## PdGeO3 (C2/m), vacant Pd site
ML-HSE results
remark: further charges may be stable
transition level above valence band (+1/0): 0.2 eV

## AgAsF6 (P-31c), vacant F site
ML-DD-RSH-CAM results
remark: further charges may be stable
transition level above valence band (+1/0): 4.4 eV

## ordered Mg0.25Cd0.75Se (P-43m), In incorporated on the Cd sublattice
ML-HSE results
remark: further charges may be stable
transition level above valence band (+1/0): 2.0 eV

## NaPO3 (P-1), H at an interstitial site
ML-DD-RSH-CAM results
remark: further charges may be stable
transition level above valence band (+1/0): 6.9 eV

## Rb7Al2TeAu7Se8 (Cmcm), interstitial Se
ML-r²SCAN+rVV10 with HSE06 band edges results
remark: further charges may be stable
transition level above valence band (+1/0): 0.1 eV

## Mg5BeO6 (C2/m), vacant O site
ML-DD-RSH-CAM results
remark: further charges may be stable
transition level above valence band (+1/0): 5.4 eV

## BaMo4O8(PO4)2 (I-42m), F on O's site
ML-r²SCAN with HSE06 band edges results
remark: further charges may be stable
transition level above valence band (+1/0): 1.2 eV

## CuBe15O16 (Cm), Cl incorporated on the O sublattice
ML-HSE results
remark: further charges may be stable
transition level above valence band (+1/0): 2.9 eV

## YMgAlSe4 (Imma), Zn incorporated on the Mg sublattice
ML-r²SCAN+rVV10 with HSE06 band edges results
remark: further charges may be stable
transition level above valence band (+1/0): 0.1 eV

## Zn26SnTe27 (P3m1), antisite Sn on the Te sublattice
ML-r²SCAN with HSE06 band edges results
remark: further charges may be stable
transition level above valence band (+1/0): 0.2 eV

## BaP10 (Cmc21), O incorporated on the P sublattice
ML-r²SCAN with HSE06 band edges results
remark: further charges may be stable
transition level above valence band (+1/0): 0.9 eV

## LaOCl (P4/nmm), interstitial La
ML-r²SCAN with HSE06 band edges results
remark: further charges may be stable
transition level above valence band (+1/0): 4.7 eV

## Si41C39 (Cm), N incorporated on the C sublattice
ML-HSE results
remark: further charges may be stable
transition level above valence band (+1/0): 2.4 eV

## Mg2Ti(CN2)N2 (R-3m), Ti on N's site
ML-HSE results
remark: further charges may be stable
transition level above valence band (+1/0): 1.8 eV

## CsMoHP2O9 (P21/c), Ti incorporated on the Mo sublattice
ML-r²SCAN with HSE06 band edges results
remark: further charges may be stable
transition level above valence band (+1/0): 1.6 eV

## orthorhombic As2O5, W incorporated on the As sublattice
ML-r²SCAN with HSE06 band edges results
remark: further charges may be stable
transition level above valence band (+1/0): 3.0 eV